ML estimates for known or invented materials.

Ge2BrF3 (230) surface (space group P2_12_12_1)
functional: ML-r2SCAN+rVV10
surface energy: 0.19 J m⁻²

ZnMoO4 (zinc molybdenum oxide) (space group I-4), (100) slab
functional: ML-r2SCAN
ionization potential: 8.54 eV

Rb5Ce2F12 (rubidium cerium fluoride) (space group C2/m)
functional: ML-r2SCAN+U
predicted band gap E_g: 0.00 eV

Sc4B2SbSe (space group P-6m2)
functional: ML-r2SCAN
predicted band gap E_g: 0.00 eV

(Hf0.77Si0.23)O2 glass
functional: ML-r2SCAN+rVV10
remark: a learned potential made the glass
modulus of elasticity in tension: 126 GPa

BeSe (beryllium selenide) (space group Fm-3m), (100) slab, from the bulk band edges
functional: ML-HSE06
ionization potential: 5.53 eV

interface of AlGaAs (Al fraction 0.125) with InAlAs (In fraction 0.625), (001) orientation, at the in-plane lattice constant of GaAs
functional: ML-HSE06 with spin–orbit coupling
remark: this method failed a lab check
CBO (In0.625Al0.375As − Al0.125Ga0.875As): -0.14 eV

Ti2MnNi3Sb3 (space group C2)
functional: ML-r2SCAN
shear modulus G: 66 GPa